All results below come from a machine-learned surrogate that estimates what the named method would give; none is a calculation or measurement. Some random noise has been added.

Turning to interstitial Nb next to interstitial Ta in ceria (CeO2) (Fm-3m), the surrogate DFT-HSE06 binding energy of the complex (neutral pair from neutral constituents, positive if bound) amounts to 0.4 eV.
Turning to the In_Si substitutional defect located at the Si(100)/Hf5Ge3 (Mn5Si3 type) boundary (remark: an idealized interface), the surrogate DFT-r2SCAN solute segregation energy (energy with the dopant at its preferred interface site less that with it in the semiconductor) amounts to -1.63 eV.
The surrogate DFT-r2SCAN number for the relaxed adhesion energy (work per area to split the interface, minimized over which surface keeps the impurity) of the Ag(111)/Mo-terminated CuAl2-structured Mo2B(001) junction incorporating a sheet density of 6.5e14 Mg atoms per cm² (remark: not checked against measurements) is about 1.9 J/m^2.
We report the surrogate r²SCAN+rVV10 work of separation for Tl(0001) on scheelite-structured LiYF4(112) with 1.3e15 S atoms per square centimetre between them (remark: this method failed a lab check: a work of adhesion's change between two substrates) as 0.3 J/m^2.
Result for a complex of Cu at an interstitial site and a W atom occupying a Cd lattice site in zinc-blende CdTe (F-43m), surrogate DFT-HSE06 level, binding energy (positive = bound) for neutral defects: 0.6 eV.
For the Pt(001)-on-Re-terminated rhenium diboride-structured ReB2(0001) interface carrying 8.0 atoms of B per square nanometre (remark: not checked against measurements), the relaxed work of separation at the surrogate DFT-r2SCAN level of theory is 4.23 J/m^2.
At the surrogate DFT-HSE06 level, the binding energy (positive if they attract) (between neutral defects) for the (Na(B) + Va(B)) complex in zinc-blende BAs is about 2.80 eV.
For N occupying one Si site at the Si(111) face beneath a layer of Au3Zn (remark: an idealized interface), the surrogate DFT-r2SCAN bulk-to-interface segregation energy is about -1.6 eV.
Surrogate r²SCAN+rVV10 predicts the relaxed separation energy per unit area for TiAl(101) on β-YF3-structured YF3(010) with 7.2e14 atoms/cm² of F between them (remark: this method failed a lab check: a work of adhesion's change between two substrates) to be about 0.6 J/m^2.
Note on the Ag_i defect at the interface of Si(100) with an overlayer of amorphous Al0.6Ti0.4O1.7 (remark: an idealized interface; a learned potential made the glass): segregation energy (negative when the best interface site is more stable than a site inside the semiconductor) with surrogate DFT-r2SCAN is -1.5 eV.
For the defect in silicon (Si) made by adding the Hf interstitial to a monovacancy with four Mg substituted in its first shell, the surrogate DFT-HSE06 sequential binding energy (energy with which the preformed neutral cluster holds one further neutral interstitial) is 2.1 eV.
Method: surrogate DFT-HSE06; property: association energy for neutral defects (energy cost of separating the pair); structure: Hfᵢ-N_{Ge} in zinc-blende SiGe (ordered mixed crystal); value: 2.4 eV.
Within the surrogate r²SCAN+rVV10 approximation, the impurity-modified work of separation for molybdenum disilicide-structured WSi2(001) coated with Al3Sc(111), with Zr impurities at 9.7e14 cm⁻² at the boundary (remark: this method has passed no lab check, and failed one on pairs that react) takes the value 3.6 J/m^2.
Within surrogate DFT-r2SCAN, the segregation energy (final minus initial energy as the dopant leaves the semiconductor interior for the best interface site) for an extra Ru atom between lattice sites at the interface of WGe2 on Si(100) (remark: an idealized interface) comes to -1.8 eV.
Surrogate DFT-HSE06 binding energy (positive if they attract) (between neutral defects) for an oxygen monovacancy adjacent to the chromium interstitial (V_O–Cr_i) in rutile TiO2: about 0.3 eV.
The surrogate DFT-HSE06 value of the binding energy (positive if they attract) (between neutral defects) for a W atom occupying a Si lattice site neighboring the Mn interstitial in zinc-blende Si0.5Ge0.5 (alloy with ordered site occupancy) is 2.3 eV.
The surrogate DFT-r2SCAN value of the impurity-modified work of separation for Pd(111) in contact with wolframite-structured ZnWO4(010) across an interface containing B at a coverage of 0.60 ML (remark: not checked against measurements) is 0.96 J/m^2.
